Values estimated by a neural network for materials that may not exist.

Crystal; Symmetry; System; Method; Remark; Result
rhombohedral LiNbO3(11-20)/tetragonal GeO2(100) interface; -; -; ML-r2SCAN+rVV10; this method failed a lab check; W_sep 2.34 J m-2
Ba3WN4; Pbca; -; ML-DFT-r2SCAN; -; ε(0) 15.2
cubic iridium; Fm-3m; dilute Pt dopant; ML-DFT-r2SCAN; -; dissolution energy from the elemental solute 0.26 eV
rhombohedral As3SbSe10Sr10(02-21) surface; R3; -; ML-r2SCAN+rVV10; -; VBM depth below vacuum 4.03 eV
Pnma GeSe(100) on I4/mmm Ba3In2O6(001); -; -; ML-r2SCAN+rVV10 with HSE06 band edges; -; barrier height for holes going from GeSe to Ba3In2O6 1.74 eV
rhombohedral GdInRa3S6(01-18) surface; R-3c; from the bulk band edges; ML-DFT-HSE06; -; VBM depth below vacuum 5.00 eV
rhombohedral Cl6H6IrS2; R-3; -; ML-HSE06 with spin-orbit coupling where it matters, averaged at 300 K, over all directions; -; avg. mh* at the HSE06 level 4.9 m0
trigonal GeHf4NY2; P-3m1; neutral V_N, N-rich; ML-DFT-r2SCAN; -; formation enthalpy 4.28 eV
rhombohedral NaSbTe2; R-3m; V_Te; ML-DD-RSH-CAM; further charges may be stable; acceptor ionization energy (0/−) 0.84 eV
Al0.3125Ga0.6875As0.6875Sb0.3125/InxAl1−xAs (x = 0.3125), coherently strained to (001)-oriented InAs; -; -; ML-HSE06+SOC; this method failed a lab check; barrier height for electrons going from Al0.3125Ga0.6875As0.6875Sb0.3125 to In0.3125Al0.6875As 0.24 eV
I-4 Cu2ZnGeTe4(001) on F-43m GaSb(110); -; -; ML-r2SCAN+rVV10 with HSE06 band edges; -; barrier height for holes going from Cu2ZnGeTe4 to GaSb -0.21 eV
triclinic Au3RhSb2; P1; -; ML-r2SCAN+rVV10; -; ħω_p 3.63 eV
orthorhombic As4CoNiO12; Imm2; -; ML-r2SCAN+U; without LO-TO splitting; highest phonon wavenumber at q = 0 (without LO–TO splitting) 881 cm^-1
amorphous 91.8SiO2·6.1SrO·2Al2O3; -; -; ML-r2SCAN with HSE06's shift; "a learned potential made the glass; this method failed a lab check"; predicted Tauc gap energy ET 7.22 eV
a-Mg11Zr4Te41Se44; -; -; ML-r2SCAN+rVV10; a learned potential made the glass; volumetric mass density 4.99 g/cm³
monoclinic AgAuS4; C2; -; ML-r2SCAN+rVV10; -; shear elastic modulus 16.2 GPa
fcc indium; -; dilute Zn dopant; ML-DFT-r2SCAN; -; dissolution energy from the elemental solute 0.40 eV
tetragonal CaNa2O2; I-42d; -; ML-DFT-r2SCAN; without LO-TO splitting; highest phonon wavenumber at q = 0 (without LO–TO splitting) 465 cm^-1
Ca4Sn4B8Te3S21; P1; at 300 K; ML-DFT-r2SCAN; -; lattice contribution to thermal conductivity in the isotopically pure limit 0.75 W/(m K)
amorphous 78SiO2·17.1Na2O·4.9B2O3; -; -; ML-r2SCAN+rVV10; a learned potential made the glass; volumetric mass density 2.28 g/cm³
orthorhombic Cs9Ga5MgO15Si; Cmcm; neutral V_Ga, Ga-rich; ML-DFT-r2SCAN; -; formation enthalpy 7.21 eV
Sn; I41/amd; dilute Au solute; ML-DFT-r2SCAN; -; dissolution energy from the elemental solute 0.14 eV
Ta2Se3S6; P-1; -; ML-DFT-r2SCAN; -; electron effective mass 1.24 m0
a-Lu0.7Ba0.3O0.82N0.35 gate dielectric on InAlAs2; -; -; ML-r2SCAN with hybrid band edges; "a learned potential made the glass; this method failed a lab check"; conduction-band offset ΔEc (barrier for electrons) 1.03 eV
trigonal CrErO6Se; P-31c; -; ML-r2SCAN+U; -; hole effective mass mh* 7.1 m0
cubic Fe2Mn3Se12Si3; Ia-3d; -; ML-r2SCAN+U; without LO-TO splitting; highest phonon wavenumber at q = 0 (without LO–TO splitting) 447 cm^-1
Co in Ti at 550 K; -; -; ML-DFT-r2SCAN; -; GB segregation free energy -0.66 eV
K2MgInF7; I41; -; ML-r2SCAN+U; without LO-TO splitting; highest phonon wavenumber at q = 0 (without LO–TO splitting) 567 cm^-1
hexagonal DyN3O13PbSi3; P63; -; ML-DFT-r2SCAN; -; shear elastic modulus 35.5 GPa
monoclinic Cs2F4I2Ti; C2; -; ML-r2SCAN+rVV10; -; hole effective mass mh* 1.97 m0
monolayer α-In2Se3 (tetrahedral In down) on Zn(10-10); -; -; ML-r2SCAN+rVV10; -; Wad (unrelaxed) 0.31 J m-2
orthorhombic Al4BrY3; Cmcm; -; ML-DFT-r2SCAN; -; electron-phonon resistivity at 300 K 51 μΩ-cm